# Properties predicted by machine learning for materials that may not exist

formula, space group, system, functional, remark, result
MgS/Ge0.90625Sn0.09375 on InP(001), -, -, ML-HSE06+SOC, this method failed a lab check, valence band lineup (MgS measured from Ge0.90625Sn0.09375) -2.34 eV
RhSrBN, P4/nmm, -, ML-r2SCAN, -, ω_p 4.47 eV
Hf2Ru5Sc2Mg, P4/mbm, -, ML-r2SCAN, -, ω_p 4.07 eV
a-Si0.57C0.11O0.08H0.24 (1.960 g/cc), -, -, ML-r2SCAN+rVV10, a learned potential made the glass, modulus of elasticity 70 GPa
NbAuSe4, P-1, -, ML-HSE06, -, estimated energy band gap 0.28 eV
CuLaSeS, P21/c, -, ML-r2SCAN, without LO-TO splitting, maximum zone-center phonon frequency (no LO-TO splitting) 289 cm-1
Ir(001) bonded to diamond-type C(001), -, -, ML-r2SCAN+rVV10, this method failed a lab check, interfacial work of separation 4.55 J m-2
"interface between crystalline Cr3Pt and a-HfO2, with 4.5 interfacial O atoms per nm²", -, -, ML-r2SCAN, a learned potential made the glass, unrelaxed interfacial separation energy per unit area 2.73 J m-2
magnesium pyroborate, P1, -, ML-r2SCAN, -, E_f -2.79 eV atom⁻¹
1L GaTe supported on Sc(0001), -, -, ML-r2SCAN+rVV10, -, unrelaxed separation energy per unit area 2.90 J m-2
Cs3Ba6Li3ScI21, P31m, -, ML-r2SCAN+rVV10, -, G 5.7 GPa
ScKSe2, P63/mmc, -, ML-r2SCAN+rVV10, -, compression modulus 46.3 GPa
Zr2ScMgN4, Imma, -, ML-r2SCAN, -, G 166 GPa
Ge5Si11, P1, N on Ge's site, ML-HSE06, further charges may be stable, (0/+1) thermodynamic transition level above the valence band edge 0.09 eV
Hf2B2O7, Pnma, interstitial Sc, "an ML model of the study of a defect (r2SCAN, against HSE06's band edges, with one trapped carrier's self-interaction removed)", further charges may be stable, "defect formation energy for a midgap Fermi level, minimized over the allowed atomic chemical potentials 2.25 eV"
Lu5O4Y2, Cmcm, (001) surface, ML-r2SCAN, -, work function Φ 3.16 eV
SnZnK2Se4, I-42m, -, ML-r2SCAN, -, optical dielectric constant calculated with r2SCAN 5.30
W5Si3-type pentavanadium trisilicide, -, "V–Si exchange defect, charge: 0", ML-r2SCAN, -, energy cost of swapping two nearby atoms 2.88 eV
In7AlAs8, F-43m, interstitial Au, ML-DD-RSH-CAM, further charges may be stable, (0/+1) thermodynamic transition level above the valence band edge 0.75 eV
Ir(001) bonded to Ta2C(01−12), -, -, ML-r2SCAN+rVV10, this method failed a lab check, interfacial work of separation 5.28 J m-2
TiSnO4, I41md, "Ti–Sn exchange defect, charge: 0", ML-r2SCAN, -, energy cost of swapping two nearby atoms -0.25 eV
Ra5Hg6Sb2Pd5, Pmmm, -, ML-PBEsol, -, G 18.8 GPa
ZrYGe, P4/nmm, -, ML-r2SCAN, -, ρ(300 K) 44.4 μΩ cm
NpP, P4/mmm, -, ML-r2SCAN, -, E_f -1.16 eV atom⁻¹
NaCo3Al6Si6O30B3F, R3m, "migration of the fluorine vacancy, ion charge: -1, path: the easiest", ML-r2SCAN+U on a learned potential's paths, -, activation energy for migration 4.95 eV
thorium diselenide, Pnma, "(100) surface, from the bulk band edges", ML-HSE06, -, IP 6.29 eV
cubic MnS(100) on cubic Si(100), -, -, ML-r2SCAN+rVV10 with HSE06 band edges, -, valence band lineup (MnS measured from Si) -0.98 eV
InNb2B3, Cmcm, -, ML-r2SCAN, -, compression modulus 174 GPa
β-Al0.25In0.25Ga1.5O3/β-Al1.5In0.5O3 on β-Al1.25Ga0.75O3(−201), -, -, an ML model of a dielectric-dependent hybrid+SOC, this method failed a lab check, conduction band lineup (β-Al1.5In0.5O3 measured from β-Al0.25In0.25Ga1.5O3) 0.87 eV
a-Ge0.13Te0.19Se0.68, -, -, ML-r2SCAN+rVV10, a learned potential made the glass, formation energy per atom -0.02 eV atom⁻¹
Nb2O7Se2, Imm2, (100) surface, ML-r2SCAN+rVV10, -, IP 5.69 eV
Zr5KSe6, Pmmm, (021) surface, ML-r2SCAN+rVV10, -, work function Φ 3.26 eV